# Properties predicted by machine learning for materials that may not exist (not calculations)

Formula  Space group  Method  Ideal solar conversion efficiency of a 0.5 micron thick PV cell without phonon-assisted absorption [%]
NaHfZrCu6AgSe8  P-43m  ML-r2SCAN shifted to the HSE06 gap  10.0
triclinic Bi₂Br₁₅K₃Np  P1̄  ML-r2SCAN+rVV10 shifted to the HSE06 gap  15.2
Sr3ZnSb2O9  P63/mmc  ML-r2SCAN shifted to the HSE06 gap  0.0
triclinic Al₃Cd₃Ga₂InSe₃Te₉  P1  ML-r2SCAN+rVV10 shifted to the HSE06 gap  18.1
CsK5RbAg2P3  P21/m  ML-r2SCAN+rVV10 shifted to the HSE06 gap  19.9
monoclinic InMnNdS₃  P2₁/m  ML-r2SCAN+rVV10 shifted to the HSE06 gap  11.8
trigonal LaMnO₆Sb  P312  ML-r2SCAN shifted to the HSE06 gap  0.0
monoclinic Bi₄Br₃F₁₇Fe₄  C2/m  ML-r2SCAN+U+rVV10 shifted to the HSE06 gap  0.6